Estimates for ideal, clean interfaces

rhombohedral NaBiO<sub>3</sub>(0001)/SnSe(100) (Pnma)
functional: ML-predicted r²SCAN+rVV10
work of separation (WoS): 0.4 J/m²

Pa-3 PdSb2(100) on Pm-3m HfIr3(100)
functional: ML-predicted r²SCAN+rVV10
work of separation (WoS): 3.19 J/m²

orthorhombic BaCl<sub>2</sub>(001)/orthorhombic Ca<sub>2</sub>Si(001)
functional: ML-predicted r²SCAN+rVV10
work of separation (WoS): 1 J/m²

cubic Cu(110)/orthorhombic Rb<sub>2</sub>PtS<sub>2</sub>(001)
functional: ML-predicted r²SCAN+rVV10
remark: this method failed a lab check: work of separation
work of separation (WoS): 0.53 J/m²

hexagonal Ti(10-11)/orthorhombic ZrGe<sub>2</sub>(021)
functional: ML-predicted r²SCAN+rVV10
work of separation (WoS): 3.72 J/m²

Fd-3m ScNi2(100) on Fm-3m NaH(100)
functional: ML-predicted r²SCAN+rVV10
remark: this method failed a lab check: work of separation
work of separation (WoS): 1.52 J/m²

layered boron nitride-structured BN(0001) covered by Sc(0001)
functional: ML-predicted r²SCAN+rVV10
remark: this method failed its lab check
interfacial cleavage energy: 0.39 J/m²

P4/mmm CuAu(110) on C2/m Ta2Te3(20-1)
functional: ML-predicted r²SCAN+rVV10
work of separation (WoS): 1 J/m²

cubic Cu(110)/hexagonal K<sub>3</sub>Sb(0001)
functional: ML-predicted r²SCAN+rVV10
remark: this method failed a lab check: work of separation
work of separation (WoS): 0.88 J/m²

orthorhombic Nb<sub>3</sub>B<sub>4</sub>(001)/rhombohedral CuAlO<sub>2</sub>(11-20)
functional: ML-predicted r²SCAN+rVV10
remark: this method failed a lab check: work of separation
work of separation (WoS): 1.96 J/m²

Ibam V6Si5(010) on P63/mmc Sm(0001)
functional: ML-predicted r²SCAN+rVV10
work of separation (WoS): 3.23 J/m²

tetragonal ZnCN<sub>2</sub>(110)/hexagonal GaN(10-10)
functional: ML-predicted r²SCAN+rVV10
work of separation (WoS): 1.02 J/m²

Re(0001) on V-ended SrVO3(001) (cubic perovskite structure)
functional: ML-predicted r²SCAN+rVV10
remark: this method has passed no lab check, and failed one on pairs that react
interfacial cleavage energy: 1.96 J/m²

rhombohedral LiPb(11-20)/cubic MnS(100)
functional: ML-predicted r²SCAN+rVV10
remark: this method failed a lab check: work of separation
work of separation (WoS): 0.79 J/m²

P4/mmm TiAl(001) on Pm-3m ThRh3(111)
functional: ML-predicted r²SCAN+rVV10
work of separation (WoS): 4.53 J/m²

rhombohedral TlBiS<sub>2</sub>(10-14)/cubic BaSnO<sub>3</sub>(110)
functional: ML-predicted r²SCAN+rVV10
work of separation (WoS): 0.95 J/m²

tetragonal CdGeAs<sub>2</sub>(110)/cubic CaSe(100)
functional: ML-predicted r²SCAN+rVV10
work of separation (WoS): 0.47 J/m²

Fm-3m Ir(111) on P-62m NaO(0001)
functional: ML-predicted r²SCAN+rVV10
remark: this method failed a lab check: work of separation
work of separation (WoS): 1.03 J/m²

orthorhombic YGe<sub>3</sub>(010)/orthorhombic ZrGeTe<sub>4</sub>(010)
functional: ML-predicted r²SCAN+rVV10
remark: this method failed a lab check: work of separation
work of separation (WoS): 1.48 J/m²

hexagonal Hf(0001)/cubic KF(100)
functional: ML-predicted r²SCAN+rVV10
remark: this method failed a lab check: work of separation
work of separation (WoS): 0.72 J/m²

Pmn21 Ag3PS4(010) on R-3m RbNdSe2(0001)
functional: ML-predicted r²SCAN+rVV10
work of separation (WoS): 0.35 J/m²

P63/mmc NbSe2(0001) on P63/mmc YSF(0001)
functional: ML-predicted r²SCAN+rVV10
remark: this method failed a lab check: work of separation
work of separation (WoS): 0.26 J/m²

N-terminated ε-TaN-structured TaN(11−21) covered by Ga(010)
functional: ML-predicted r²SCAN+rVV10
remark: this method has passed no lab check, and failed one on pairs that react
interfacial cleavage energy: 2 J/m²

SiO<sub>2</sub>(101) (I-42d)/orthorhombic TlAgTe(001)
functional: ML-predicted r²SCAN+rVV10
work of separation (WoS): 1.78 J/m²

TaN-terminated ε-TaN-structured TaN(0001) covered by Y(0001)
functional: ML-predicted r²SCAN+rVV10
remark: this method has passed no lab check, and failed one on pairs that react
interfacial cleavage energy: 4.23 J/m²

trigonal HfTe<sub>2</sub>(0001)/tetragonal Nb<sub>4</sub>O<sub>5</sub>(100)
functional: ML-predicted r²SCAN+rVV10
work of separation (WoS): 1.25 J/m²

tetragonal Ca<sub>4</sub>As<sub>2</sub>O(001)/cubic NaBr(100)
functional: ML-predicted r²SCAN+rVV10
work of separation (WoS): 0.35 J/m²

orthorhombic SrSnO<sub>3</sub>(001)/cubic Na<sub>2</sub>S(110)
functional: ML-predicted r²SCAN+rVV10
work of separation (WoS): 0.93 J/m²

cubic TmTl(110)/hexagonal Ru(0001)
functional: ML-predicted r²SCAN+rVV10
work of separation (WoS): 3.42 J/m²

V<sub>2</sub>O<sub>5</sub>(001) covered by CuAu(101)
functional: ML-predicted r²SCAN+rVV10
remark: this method failed a lab check: a work of adhesion's change between two substrates
interfacial cleavage energy: 0.67 J/m²

cubic Ta(110)/tetragonal Pt<sub>3</sub>Ge(211)
functional: ML-predicted r²SCAN+rVV10
work of separation (WoS): 5.11 J/m²

I-4 Zr3Te(100) on P42/ncm AuBr(001)
functional: ML-predicted r²SCAN+rVV10
remark: this method failed a lab check: work of separation
work of separation (WoS): 2.22 J/m²